{"formula": "Ca3 Mo1 O6", "sg": "Ia-3, no. 206", "xc": "ML-r²SCAN", "predicted logarithmic volume derivative of the minimum direct bandgap [eV]": -1.46}
{"formula": "Al2 Au2 Ga4 In1 Mg6", "sg": "C2/m, no. 12", "xc": "ML-r²SCAN", "shear sound velocity [km/s]": 2.13}